Output of a DFT surrogate:

When GaPt₂Ti₃Ca₃ in P-62m is calculated with ML-r²SCAN, the bulk modulus B_0 is 74 GPa.
When the (02-21) surface of BeSrO₂ in P3₁21 is calculated with ML-r²SCAN, the specific surface energy is 1.17 J/m^2.
We ran ML-r²SCAN on Au₂CuPS₄ in P1 and found that its E_form is -0.16 eV per atom.
We ran ML-HSE06 with spin–orbit coupling on a gallium arsenide/In₀.₃₁₂₅Al₀.₂₅Ga₀.₄₃₇₅P heterostructure on a (001) InAs₀.₀₆₂₅P₀.₉₃₇₅ substrate (remark: this method failed a lab check) and found that its valence band lineup (GaAs measured from In₀.₃₁₂₅Al₀.₂₅Ga₀.₄₃₇₅P) is 0.47 eV.
When PbSi3 in P-4m2 is calculated with ML-r²SCAN+D4, the bulk modulus B_0 is 68 GPa.
We ran ML-r²SCAN on Ga₂IrRu₂ in R-3m and found that its estimated energy gap is 0.00 eV.
When a strontium titanate/lead metastannate heterostructure on a (001) Ba₀.₅Pb₀.₅TiO₃ substrate is calculated with an ML model of a dielectric-dependent hybrid with spin–orbit coupling (remark: this method failed a lab check), the conduction band lineup (PbSnO₃ measured from SrTiO₃) is 0.04 eV.
When the (100) surface of BaSn2O3 in Pnn2 is calculated with ML-r²SCAN, the ionization potential is 4.58 eV.